| Compound | Symmetry | System | Theory | Remark | Result |
|---|---|---|---|---|---|
| Ni2Pt3Ge | Cmmm, No. 65 | (010) slab | ML-r2SCAN | - | E_surf 1.63 J m⁻² |
| Sc7Ti2Mo2N12 | C2/m, No. 12 | N_{i} migration, path: the easiest | ML-r2SCAN on a learned potential's paths | - | migration barrier 1.45 eV |
| amorphous Ti79Te21 oxide | - | - | ML-r2SCAN+rVV10 | a learned potential made the glass | volumetric mass density 4.31 g/cm^3 |
| SrMg2O3 | Immm, No. 71 | F_{O}, in the growth that favours it most | ML-r2SCAN with HSE06 band edges | further charges may be stable | formation energy (E_F = E_g/2) -0.44 eV |
| Na2UGeS3O3 | P1 | - | ML-r2SCAN+rVV10 | - | hole effective mass 3.5 m0 |
| Al6ON5Cl | Cc | - | ML-r2SCAN+rVV10 | - | hole effective mass 2.73 m0 |
| ZnHf2O5 | Cmcm | (110) surface | ML-r2SCAN | - | E_surf 0.95 J m⁻² |
| Mg3TiCu3Ge2N8 | Cc, No. 9 | - | ML-r2SCAN | - | predicted band gap 0.00 eV |